Estimates, from a fitted model

Columns: ML-estimated band gap [electron volts]; ML-estimated bulk modulus B [gigapascals]; ML-estimated Debye temperature [K]; ML-estimated volume per atom [Å³]; ML-estimated energy of formation [eV/atom]
CsTi0.91W1.09O6: 3.19, 86, 348, 15.47, -2.62
Hf₀.₇₅Zr₀.₂₅N₁.₃₃ (space group Fm-3m): 1.54, 229, 499, 11.18, -1.82
Ba₃Er₂S₁₆Sb₄: 2.09, 32.0, 224, 25.6, -1.18
Cd₀.₀₈Hg₀.₉₂Se: 0.58, 54, 148, 28.1, -0.26
Au₂Nd₄S₉: 1.81, 75, 252, 22.1, -1.64
Rb3Ag9As2P4Se19: 1.97, 29.1, 162, 26.0, -0.35
O₇Y₂Zr₂: 4.80, 167, 582, 13.08, -3.84
Sm₀.₉₆In₀.₀₄N: 1.45, 157, 416, 15.95, -1.67
RbHf₀.₆W₁.₄O₆ (space group Fd-3m): 3.49, 87, 306, 15.09, -2.60
HfOSe (space group P4/nmm): 2.22, 135, 318, 16.09, -2.66
Ga₂Mg₃S₄Te₂: 2.73, 43.3, 245, 24.3, -1.16
B₀.₉₂Ga₀.₀₈P: 2.10, 158, 876, 12.43, -0.51
AsBaSe₃: 1.76, 26.0, 178, 29.3, -1.08
K2Al2Sb2Se9: 1.84, 17.8, 169, 29.2, -0.80
NdS₅SmSn: 1.48, 79, 297, 21.6, -1.69
Zn₀.₂₅Hg₀.₇₅Se: 0.40, 54, 167, 26.9, -0.36
Ba₂CsO₁₅P₅: 7.57, 38.7, 317, 15.53, -2.78
Tm3V3Sn2S14: 0.86, 52, 274, 21.0, -1.30
Ba0.3Ca0.7Se2: 1.93, 42.4, 227, 27.6, -1.51
RbNi₀.₈₂Mn₀.₁₈Br₃: 2.40, 19.3, 153, 29.3, -1.29
Cu₀.₁₂₆Ni₀.₂₉₄Bi₂Se₃: 0.54, 40.6, 158, 27.1, -0.32
GeS₀.₉₃Se₀.₀₇: 1.57, 36.2, 269, 20.9, -0.35
Tm₁.₈Y₀.₂O₂CN₂ (space group P-3m1): 4.64, 131, 325, 13.45, -2.37
La₂O₅SrZn: 4.75, 117, 393, 14.60, -3.19
NaScI4O12: 4.41, 32.3, 257, 15.08, -0.99
Al₀.₉₉In₀.₀₁H₃ (space group R-3c): 4.06, 40.0, 729, 8.82, -0.02
Na0.15Li1.85EuSiO4 (space group P3121): 3.00, 86, 483, 11.63, -2.99
AsBBaO₄ (space group C2/m): 4.58, 48.2, 322, 14.83, -2.54
Al₀.₂Fe₁.₈GeO₅: 2.51, 158, 537, 11.24, -1.89
Cu₀.₆₄₅Ga₀.₆₁₅Ge₀.₃₈S₁.₈O₀.₂: 2.33, 66, 329, 19.36, -0.73
Ba₂MgNi₂P₄Sr: 0.70, 55, 291, 23.0, -0.98
Al0.12Ga0.88As: 1.55, 75, 342, 22.6, -0.44